1. CdZnSi2As4 (space group No. 82), Mo_As: ML-r2SCAN, against HSE06's band edges deepest defect transition level, from the nearer of the VBM and CBM 0.7 eV
2. gadolinium chromium borate (GdCr3(BO3)4) (space group No. 155): ML-r2SCAN+U mh* (ab plane) 4 m₀
3. SrZn2Sn2O7 (space group No. 139): ML-DFT-r2SCAN A^U 0.21
4. Ni3Au (space group Pnma), neutral Ni vacancy: ML-DFT-r2SCAN change in net spin moment caused by a single vacancy -0.54 Bohr magnetons